Output of a DFT surrogate for real and hypothetical materials (not calculations).

ZrPo$_2$SbAs$_2$S$_{12}$ (space group Pmmm) by ML-r2SCAN+rVV10 → reflectivity (633 nm) 34.0 %